Machine-learning estimates, not calculations

hafnium oxide (space group Pca2_1), interstitial Li adjacent to a vacant O site (Li_i–Va_O)
functional: surrogate HSE06
binding energy (positive if they attract) (v_O(-1) + Li_i(+1) → v_O–Li_i(0)): 1.08 eV